Output of a DFT surrogate for materials that may not exist

Task: estimate the ML-PBEsol result for Zr4PtPb3C8 [I-4m2].
Answer: compression modulus 150 GPa

Q: What does ML-r2SCAN+rVV10 with HSE06 band edges give for Te-site O in InSiTe [R-3m] (at the chemical potential limit most favorable to the defect) (remark: further charges may be stable)?
A: The defect formation energy E^f for a mid-gap Fermi level is 1.73 eV.

Task: estimate the ML-HSE06 result for LiMgAsO4 [P312].
Answer: estimated band gap 5.71 eV

Q: What does ML-HSE06 give for TlCsTeSe3 [P21/m]?
A: The estimated band gap is 1.22 eV.

Task: estimate the ML-r²SCAN result for a dilute Mo solute in Nb [Im-3m].
Answer: dissolution energy from the elemental solute -0.27 eV

Task: estimate the ML-RPBE result for the (311) surface of Ta4Cu3WSi16 [P222].
Answer: H adsorption energy (RPBE) -0.29 eV

Task: estimate the ML-r2SCAN with HSE06 band edges result for a NiB/3C-SiC(110) Schottky junction (remark: this method failed a lab check).
Answer: electron injection barrier 0.64 eV

Task: estimate the ML-r2SCAN with HSE06 band edges result for N-site Si in Sr2GaGeN [P21/m] (remark: further charges may be stable).
Answer: (-1/0) charge transition level above the VBM 0.23 eV

Q: What does ML-r²SCAN give for the (1-10) surface of C22H40N4 [P-1]?
A: The E_vac − E_VBM is 4.30 eV.

Q: What does ML-HSE06 give for the (100) surface of AgAl3As2Se2 [P-4m2] (from the bulk band edges)?
A: The E_vac − E_VBM is 5.81 eV.

Q: What does ML-r2SCAN+rVV10 with HSE06 band edges give for a Ni(111)/In2O3(11−20) (corundum structure) stack?
A: The electron injection barrier is -0.41 eV.

Task: estimate the ML-r2SCAN+rVV10 result for a two-layer Ca2CdO2I2 slab (remark: this method failed a lab check).
Answer: work of adhesion 0.258 J m⁻²

Task: estimate the ML-r²SCAN result for the (101) surface of GeBr4 [I-42m].
Answer: E_vac − E_VBM 7.48 eV

Task: estimate the ML-RPBE result for the (102) surface of Cu2CdSnSe4 [I-4].
Answer: H adsorption energy (RPBE) -0.03 eV

Task: estimate the ML-r²SCAN result for OsSc15B16 [Cm].
Answer: estimated band gap 0.00 eV

Task: estimate the ML-HSE06+SOC result for the AlSb0.1875As0.8125/GaP0.625As0.375 interface, strained to GaAs (001) (remark: this method failed a lab check).
Answer: valence band lineup (first layer measured from the second layer) -0.01 eV

Q: What does ML-r2SCAN+rVV10 give for I-42m Cu2HgSiTe4(001) on I-42m Zr3GeO8(001) (remark: this method failed a lab check)?
A: The interfacial work of separation is 0.46 J m⁻².

Q: What does ML-r2SCAN+rVV10 with HSE06 band edges give for P2/c ZnWO4(010) grown on Pmc21 AlInN2(010) [wurtzite (10-10)]?
A: The valence band lineup (film measured from the substrate) is -2.14 eV.

Q: What does ML-r²SCAN give for TiTa2VC4 [P2/m]?
A: The estimated band gap is 0.00 eV.

Q: What does ML-r²SCAN give for GdAl23Si6O48 [Pm]?
A: The electron effective mass is 7.3 m0.

Task: estimate the ML-r2SCAN+rVV10 result for a CuZn(110)/LiAlO2(100) (γ-LiAlO2 structure) stack (remark: this method failed a lab check).
Answer: interfacial work of separation 0.45 J m⁻²

Q: What does ML-DD-RSH-CAM give for S-site F in PtS2 [R-3m] (remark: further charges may be stable)?
A: The (0/+1) charge transition level above the VBM is 0.97 eV.

Task: estimate the ML-r2SCAN+rVV10 result for Mo2TeAsS2 [P3m1] (remark: without LO-TO splitting).
Answer: ω_max(Γ) 430 cm^-1

Task: estimate the ML-r²SCAN result for the (10-12) surface of TiV2 [P63/mmc].
Answer: work function Φ 3.74 eV

Q: What does an ML model of a learned potential give for amorphous SbTeSe (atomic ratio Sb:Te:Se = 9:43:48)?
A: The density is 5.19 g/cm^3.

Task: estimate the ML-r²SCAN result for PdNiC2 [P4/nmm].
Answer: electron-phonon resistivity at 300 K 13.3 micro-ohm cm

Q: What does ML-r²SCAN give for the (100) surface of Pa3O6As [Pa-3]?
A: The E_vac − E_VBM is 4.95 eV.

Task: estimate the ML-r²SCAN result for crystalline MoLaN2/a-Al2O3 (remark: a learned potential made the glass; this method failed a lab check).
Answer: WF_eff 3.30 eV

Task: estimate the ML-r²SCAN result for Al3Pt/a-HfSiO4 (remark: a learned potential made the glass).
Answer: unrelaxed Wad 1.32 J m⁻²

Q: What does ML-r2SCAN+rVV10 with HSE06 band edges give for F-43m AlP(110) grown on I-4 Cu2ZnSnSe4(100)?
A: The valence band lineup (film measured from the substrate) is -0.77 eV.

Q: What does ML-r2SCAN with HSE06 band edges give for Gd-site Ge in LaGdO3 [Pnma] (remark: further charges may be stable)?
A: The (-1/0) charge transition level above the VBM is 3.27 eV.

Task: estimate the ML-r2SCAN+rVV10 result for a Ni(001)/LaPO4(010) (monazite structure) stack (remark: this method failed a lab check).
Answer: interfacial work of separation 0.85 J m⁻²